Surrogate-model predictions for materials that may not exist.

LaAgZnF<sub>6</sub> (lanthanum silver zinc fluoride) in P4<sub>2</sub>nm
functional: ML-r2SCAN
shear elastic modulus: 14.5 GPa

Sr(001)/SiO<sub>2</sub>(001) (α-cristobalite structure) interface
functional: ML-r2SCAN+rVV10 with HSE06 band edges
φ<sub>Bn</sub>: 2.12 eV

SrNiGe<sub>2</sub>O<sub>6</sub> in C2/c, (110)-oriented surface
functional: ML-r2SCAN+U
ionization potential (IP): 6.82 eV

Sc3Fe on amorphous ZrO2 with 2 O/nm² between them
functional: ML-r2SCAN
remark: a learned potential made the glass
work of separation W<sub>sep</sub> without relaxation: 4.56 J/m2

CeTh3C4 in P4/mmm
functional: ML-r2SCAN+rVV10
bulk modulus K: 137 GPa

silicon lithium phosphorus oxide glass (Si<sub>0.45</sub>Li<sub>0.31</sub>P<sub>0.24</sub>O<sub>1.655</sub>)
functional: ML-r2SCAN with HSE06's shift
remark: a learned potential made the glass; this method failed a lab check
predicted Tauc bandgap E<sub>g</sub>: 7.30 eV

RuB<sub>2</sub>(100) [Pmmn]/4H SiC(0001)B interface, lattice match 2
functional: ML-r2SCAN+rVV10 with HSE06 band edges
remark: this method failed a lab check
φ<sub>Bn</sub>: 1.31 eV

Mg<sub>2</sub>InVN<sub>4</sub> (magnesium indium vanadium nitride) in I-42m
functional: ML-r2SCAN+rVV10
hole effective mass: 1.44 mₑ

BaZnGeO4 in P63, (10-10) surface
functional: ML-r2SCAN+rVV10
ionization potential (IP): 5.40 eV

Co3Au on amorphous SiO2
functional: ML-r2SCAN
remark: a learned potential made the glass
work of separation W<sub>sep</sub> without relaxation: 0.27 J/m2

NaBr(100) [Fm-3m]/CaF<sub>2</sub>(110) [Fm-3m]
functional: ML-r2SCAN+rVV10 with HSE06 band edges
valence band offset of NaBr with respect to CaF<sub>2</sub>: 3.07 eV

Ru<sub>3</sub>Se<sub>8</sub> (ruthenium selenide) in R-3, (01-12)-oriented surface
functional: ML-RPBE
RPBE adsorption energy of OOH: 3.96 eV

CuInCl4 in P-42c, Sb on Cl's site, in the growth that favours it most
functional: ML-r2SCAN with HSE06 band edges
remark: further charges may be stable
energy of defect formation with the Fermi level at the gap centre: 1.92 eV

Re(0001)/V-terminated V<sub>2</sub>AlC(0001) (211 MAX type) interface
functional: ML-r2SCAN+rVV10
remark: this method failed a lab check
ideal work of separation: 5.85 J/m2

amorphous In76W15Ga9 oxide
functional: ML-r2SCAN+rVV10
remark: a learned potential made the glass
gravimetric density: 6.85 g/cm³

RbSmTe<sub>2</sub> (rubidium samarium telluride) in R-3m
functional: ML-r2SCAN+rVV10
remark: without LO-TO splitting
highest phonon wavenumber at q = 0 (without LO–TO splitting): 146 cm^-1

Rb<sub>2</sub>GeOSe<sub>2</sub> in C2/m
functional: ML-r2SCAN and r2SCAN+rVV10
total (electronic + ionic) dielectric constant: 6.36

Sc-Pd-Au compound ScPd<sub>2</sub>Au in Pmmn, (031)-oriented surface
functional: ML-r2SCAN
work function: 4.33 eV

P63mc BeO(10-10) on Fd-3m Si(111), fit 2
functional: ML-r2SCAN+rVV10
remark: this method failed a lab check
ideal work of separation: 1.05 J/m2

K<sub>2</sub>NpSnSe<sub>4</sub> (potassium neptunium tin selenide) in P2/m
functional: ML-r2SCAN
ΔH<sub>f</sub>: -1.34 eV per atom

Cu<sub>2</sub>O (copper oxide) in P4<sub>2</sub>/mmc
functional: ML-r2SCAN, quasi-harmonic to first order
r2SCAN-calculated average linear thermal expansivity at T = 300 K: 3.8 10⁻⁶/K

AgYTe2 in R-3m, (10-14) surface, from the bulk band edges
functional: ML-r2SCAN+rVV10
ionization potential (IP): 4.78 eV

Zr<sub>31</sub>MoN<sub>32</sub> (zirconium molybdenum nitride) in Pm-3m, neutral missing N atom (V<sub>N</sub>), N-rich conditions
functional: ML-r2SCAN
defect formation enthalpy ΔH<sub>f</sub>: 0.90 eV

Ca3NiPd8F40 in Cm, (010) surface
functional: ML-r2SCAN
surface energy per unit area: 0.37 J/m2

CuPd<sub>2</sub>F<sub>11</sub> (copper palladium fluoride) in I4/mcm
functional: ML-r2SCAN
plasma energy: 1.01 eV

Rb<sub>4</sub>YSc<sub>3</sub>S<sub>8</sub> (rubidium yttrium scandium sulfide) in R-3m
functional: ML-HSEsol
ΔH<sub>f</sub>: -1.98 eV per atom

Nb<sub>6</sub>V<sub>3</sub>CoRuRh<sub>6</sub> in P4/mmm
functional: ML-r2SCAN
shear elastic modulus: 80 GPa

K<sub>2</sub>CdCl<sub>4</sub> (potassium cadmium chloride) in I4/mmm, (101)-oriented surface, from the bulk band edges
functional: ML-r2SCAN+rVV10
ionization potential (IP): 6.68 eV

Na<sub>2</sub>BeSiSe<sub>4</sub> in I-4, antisite Si on the Se sublattice (Si<sub>Se</sub>)
functional: ML-HSE06
remark: further charges may be stable
(0/-) defect level above the top of the valence band: 2.09 eV

Nd-Mg-Ag-Ir compound Nd<sub>6</sub>Mg<sub>27</sub>Ag<sub>2</sub>Ir in P2<sub>1</sub>
functional: ML-r2SCAN
shear elastic modulus: 21.8 GPa

K<sub>2</sub>CuTaSe<sub>4</sub> (potassium copper tantalum selenide) in Fddd
functional: ML-HSE06
high-frequency dielectric constant: 4.49

La<sub>5</sub>Au<sub>2</sub>Bi<sub>3</sub>Sb<sub>2</sub> (lanthanum gold bismuth antimonide) in R3m
functional: ML-HSE06
predicted band gap: 0.10 eV